Cs₂BeO₂ (I4/mmm, No. 139), (114) face by ML-r2SCAN meta-GGA => VBM depth below vacuum 2.6 eV
Bi₂CrPaO₆ (P1, No. 1), (11̄1) face by ML-r2SCAN+U+rVV10 => VBM depth below vacuum 4.4 eV
Na₃O₄Br (C2/m, No. 12), (100) face by ML-r2SCAN meta-GGA => VBM depth below vacuum 4.9 eV
Sr₂Pt₃O₈ (R3̄m, No. 166), (0001) face by ML-r2SCAN meta-GGA => VBM depth below vacuum 2.0 eV
TmBiS₃ (R3̄m, No. 166), (0001) face by ML-r2SCAN+U+rVV10 (remark: 4f levels left out) => VBM depth below vacuum 6.9 eV
Rb₄ZnTeS₂ (P2₁, No. 4), (100) face by ML-r2SCAN meta-GGA => VBM depth below vacuum 2.9 eV
NaAlSi₂As₃ (Pnma, No. 62), (101) face by ML-r2SCAN+rVV10 => VBM depth below vacuum 4.3 eV
Mg₃TiSe₅ (P2/c, No. 13), (111̄) face by ML-r2SCAN meta-GGA => VBM depth below vacuum 5.7 eV
BiIrS₃ (Pnma, No. 62), (101) face by ML-r2SCAN meta-GGA => VBM depth below vacuum 4.7 eV
BaPtSi₄O₁₀ (P4/ncc, No. 130), (001) face by ML-r2SCAN meta-GGA => VBM depth below vacuum 3.3 eV
LiYTeO₅ (P2₁/c, No. 14), (110) face by ML-r2SCAN meta-GGA => VBM depth below vacuum 6.5 eV
Mg₂AlPSe₂ (P6₃mc, No. 186), (101̄0) face by ML-r2SCAN meta-GGA => VBM depth below vacuum 5.8 eV
K₂Ga₂As₃ (P2₁/c, No. 14), (101̄) face by ML-r2SCAN+rVV10 => VBM depth below vacuum 3.2 eV
Mg₄W₃TeO₁₆ (P2₁, No. 4), (201̄) face by ML-r2SCAN meta-GGA => VBM depth below vacuum 7.8 eV
CaCeCu₂O₄ (C2/m, No. 12), (100) face by ML-r2SCAN+U => VBM depth below vacuum 4.8 eV
Sr2TeAt2 (P-3m1), (0001) surface by ML-r2SCAN+rVV10 => VBM depth below vacuum 6.1 eV